Learned estimates of DFT results for possibly hypothetical materials (not calculations):

According to ML-r²SCAN with HSE06 band edges, PdBi2 on Ge(110) (remark: this method failed a lab check) has an Ec − EF at the interface of 0.6 eV. At the ML-DFT (r2SCAN) level, the (001) surface plane of Ru3Al2Sn2 [I4/mmm] shows a r2SCAN Ead(CO) of -0.2 eV. According to ML-DFT (r2SCAN), Y3GaN [Pm-3m] has an estimated band gap of 0.0 eV. At the ML-DFT (r2SCAN) level, the (110) surface plane of Ta4Dy3N [Pm-3m] shows a surface formation energy of 1.5 J/m². At the ML model of a learned potential level, glassy GaGeSiTeSe (atomic ratio Ga:Ge:Si:Te:Se = 29:9:18:31:13) shows a dens. of 4.6 g cm⁻³. At the ML-DFT (r2SCAN) level, glassy Hf18.3Zr11.3Si3.7O66.7 (remark: a learned potential made the glass) shows a low-frequency dielectric constant of 19. According to ML-DFT (r2SCAN), ZnIrSnAu [I-4m2] has an estimated band gap of 0.0 eV. At the ML-DFT (r2SCAN) level, amorphous Co61B15Ti24 (remark: a learned potential made the glass) shows an E_form of -0.1 eV per atom. According to ML-DFT (r2SCAN), the Si impurity in Ni at T = 550 K has an intergranular segregation free energy of -0.4 eV. According to ML-DFT (r2SCAN), the (010) surface plane of La3Cu4In2 [C2/m] has a surface formation energy of 1.1 J/m². At the ML-hybrid DFT (HSE06) level, the (01-12) surface plane of Ca4Ta2O9 [P-3c1] (from the bulk band edges) shows an ionization potential (IP) of 6.3 eV. According to an ML model of the study of a defect (r²SCAN, against HSE06's band edges), Ge on Zn's site in Cs2Zn3S4 [Ibam] (remark: further charges may be stable) has an E_f(defect) at EF = (EV + EC)/2 for the most favorable chemical potentials of 1.0 eV. At the ML-r²SCAN+rVV10 level, Eu2PBr2 [P4/nmm] shows an estimated band gap of 0.0 eV. According to ML-r²SCAN with HSE06 band edges, a native oxygen interstitial in SrP2O6 [I-42d] (in the growth environment that most promotes this defect) (remark: further charges may be stable) has a ΔHf (EF = E_VBM + Eg/2) of 1.9 eV. According to ML-hybrid DFT (HSE06), (NO)F·3HF [Cc] has an estimated band gap of 5.3 eV. According to ML-r²SCAN with HSE06 band edges, a sodium substitutional on barium in benitoite-type BaSi4O9 (remark: further charges may be stable) has a (0/-) charge transition level above the VBM of 1.3 eV. At the ML-r²SCAN with HSE06 band edges level, a europium substitutional on lanthanum in LaAs [Fm-3m] (in the growth environment that most promotes this defect) (remark: further charges may be stable) shows a ΔHf (EF = E_VBM + Eg/2) of 0.6 eV. At the ML-DD-RSH-CAM level, hydrogen in an interstitial position in La4As2O11 [P-1] (remark: further charges may be stable) shows a (+/0) charge transition level above the VBM of 5.0 eV. At the ML-DFT (r2SCAN) level, ordered Cd0.75Zn0.25Te [P-43m] shows an ε∞ of 7.6. At the ML-hybrid DFT (HSE06) level, Cs4(O2)Br2 [I4/mmm] shows an estimated band gap of 2.8 eV. According to ML-DFT (r2SCAN), the Ru impurity in Mo at T = 400 K has an intergranular segregation free energy of -1.0 eV. According to ML-r²SCAN with HSE06 band edges, a Ru/O-terminated diamond(111) stack (remark: this method failed a lab check) has an Ec − EF at the interface of 3.7 eV. According to ML-DFT (r2SCAN), the (0001) surface plane of Sr2Y3N4 [R-3m] has a work function Φ of 3.6 eV. At the ML-RPBE level, the (211) surface plane of Ti4Cu9Zn3 [Pm-3m] shows an adsorption energy of atomic oxygen at the GGA-RPBE level of -2.3 eV. At the ML-r²SCAN+rVV10 level, Fm-3m PbS(100) on Fddd TiSi2(001) (remark: this method failed a lab check) shows a work of separation of 1.3 J/m². At the ML-DFT (r2SCAN) level, Ni and Sn on each other's sites in Ni2SnMg4 [Pnma] (charge: 0) shows a swap energy ΔE_swap for two nearby atoms of 1.3 eV. According to ML-DFT (r2SCAN), SbAu3S4 [P4mm] (for T = 300 K) has a phonon thermal conductivity of the isotopically pure crystal of 1.6 W/mK. At the ML-r²SCAN+rVV10 level, glassy Zr22Ti7.3Te4O66.7 (remark: a learned potential made the glass) shows a dens. of 5.2 g cm⁻³. According to ML-DFT (r2SCAN), the (11-20) surface plane of LaNiPtAl [R3m] has a work function Φ of 3.6 eV. At the ML-DFT (r2SCAN) level, Nb4O9(O2) [P1] shows an ε∞ of 5.2. According to ML-DFT (r2SCAN), Na2Zn2Ge2O7 [Ama2] has a low-frequency dielectric constant of 8. At the ML-DFT (r2SCAN) level, LaAg13Al12O26 [P-1] shows a hole effective mass mh* of 3 m₀.